Surrogate-model predictions

Formula  Space group  Case  Method  Remark  Result
rock-salt MgO  -  Ge_Mg-Na_i pair  ML-predicted HSE06  shallow levels aren't counted  E(+3/+1) − E_VBM 3.8 eV
monoclinic ZrO2  -  F on the O sublattice with Re on the Zr sublattice as its nearest neighbour  ML-estimated HSE06  -  reaction energy gain for F_O(+1) + Re_Zr(+2) → F_O–Re_Zr(+3) -0.45 eV
B4 ZnO  -  complex of F occupying one O site and La occupying one Zn site at nearest-neighbour separation  ML-estimated HSE06  -  pair binding energy for a Fermi level at the conduction band's bottom -0.38 eV
silicon  -  interstitial Mn next to interstitial N  ML-HSE06  -  complex binding energy, Mn_i(+1) + N_i(0) → Mn_i–N_i(+1) 2.12 eV
rhombohedral LaAlO3  -  Li_Al-Zn_La complex  ML-estimated HSE06  -  binding energy (positive if they attract) (Li_Al(0) + Zn_La(0) → Li_Al–Zn_La(0)) 1.07 eV
GeO2  P42/mnm  N(i) with charge +3, rutile  ML-HSE06  -  energy barrier for diffusion (excluding formation) 1.14 eV
zinc-blende ZnSe  -  Mo in interstitial configuration in the +1 charge state  ML-HSE06  -  migration enthalpy 0.93 eV
zinc-blende AlAs  -  N_As–V_As complex in the +1 charge state  surrogate r2SCAN  -  rate-limiting migration barrier 3.02 eV
InGaZnO4  P2/m  Mn atom occupying a Ga site next to interstitial Be, an ordered alloy  ML-predicted HSE06  shallow levels aren't counted  thermodynamic charge transition level (+3/+2) from the valence band 0.37 eV
rutile SnO2  P42/mnm  S-on-O substitution directly beside a single C atom replacing O  ML-HSE06  shallow levels aren't counted  CBM-referenced depth of ε(+8/+6) 2.71 eV
anatase TiO2  -  complex of P in place of one Ti atom and Re substituting for Ti  ML-predicted HSE06  shallow levels aren't counted  ε(+1/-1) measured down from the conduction band edge 0.04 eV
Hf0.5Zr0.5O2 in hafnia's polar orthorhombic form, with Hf and Zr in alternate (001) planes  -  first-neighbour pair formed by the C-on-O substitution and Li on the Zr sublattice  ML-HSE06  shallow levels aren't counted  E(+3/+1) − E_VBM 2.81 eV
α-quartz SiO2  -  Be_Si-V_O pair  surrogate HSE06  shallow levels aren't counted  -1/-2 level below the conduction band minimum 2.16 eV
diamond  -  first-neighbour pair formed by a single P atom replacing C and substitutional In on the C site  ML-HSE06  -  stabilization energy of the pair in In_C(-1) + P_C(+1) → In_C–P_C(0) -0.55 eV
cubic gallium(III) arsenide  -  Ca dopant on a Ga site neighboring an interstitial vanadium atom  ML-predicted HSE06  -  binding energy of the complex for Fermi level at the conduction band minimum (isolated defects minus complex) 0.35 eV
SiC  -  O on the C site paired with a C vacancy, q = -2, 4H  surrogate r2SCAN  -  migration barrier 3.75 eV
θ-Al2O3  -  interstitial Mn atom in the +3 charge state  ML-r2SCAN  -  kinetic barrier to long-range diffusion 0.95 eV
cubic BN  -  Cu_i-H_i pair  ML-predicted HSE06  -  binding energy of the 0 complex 2.16 eV
germanium  -  single Li interstitial next to substitutional S on the Ge site  estimated HSE06  shallow levels aren't counted  energy of the +1/-1 transition above the valence band top 0.73 eV
ZnTe  F-43m  sulfur on the tellurium site next to a hydrogen atom at an interstitial site  ML-HSE06  -  charge-neutral pair binding energy 0.65 eV
polar orthorhombic HfO2  -  Lu on Hf's site next to a vacancy of O  estimated HSE06  -  binding energy (positive if they attract) (Lu_Hf(-1) + v_O(+1) → Lu_Hf–v_O(0)) 0.51 eV
hexagonal La2O3  -  nearest-neighbor pair of a germanium atom occupying a lanthanum site and copper substituting for lanthanum  ML-estimated HSE06  -  equilibrium binding energy at the conduction band's bottom -0.36 eV
BeO  -  Br atom at an interstitial site carrying total charge +1, wurtzite  surrogate HSE06  -  migration enthalpy 1.63 eV
TaN  P-6m2  Zn migration by the vacancy mechanism, WC-type, on N's site, paired with a vacancy of N  ML-predicted r2SCAN  -  kinetic barrier to long-range diffusion 4.55 eV
wurtzite GaN  P63mc  interstitial Ga next to interstitial Ga  ML-predicted HSE06  -  pair binding energy at total charge 0 1.37 eV
Y2O3  Ia-3  Ti migration by the interstitial mechanism, bixbyite, charge +1  surrogate r2SCAN  -  hopping barrier for long-range diffusion 1.85 eV
wurtzite AlN  P63mc  single Si atom replacing N and Y substituting for Al side by side  estimated HSE06  -  complex binding energy for total charge +5 1.36 eV
bixbyite Sc2O3  -  As on O's site next to Fe on Sc's site  ML-HSE06  shallow levels aren't counted  location of ε(-1/-2) above the valence band edge 3.74 eV
Ga2O3  C2/m  interstitial P diffusion, β-phase, charge +1  ML-estimated r2SCAN  -  migration barrier 0.81 eV
fluorite CeO2  -  F on O's site next to Lu on Ce's site  ML-predicted HSE06  shallow levels aren't counted  distance of the +1/0 level below the conduction band 2.92 eV
2H-MoS2  P63/mmc  1NN complex of the Re_Mo substitutional defect with Re substituting for Mo  ML-estimated HSE06  shallow levels aren't counted  transition level above valence band (+1/0) 0.77 eV
bixbyite In2O3  -  O vacancy beside Ta in place of one In atom  ML-HSE06  -  binding energy evaluated at mid-gap -1.39 eV